formula; symmetry; theory; static dielectric constant
Tl2Mn3F8; Cmmm; ML-r2SCAN+U+rVV10 and HSE06; 13.7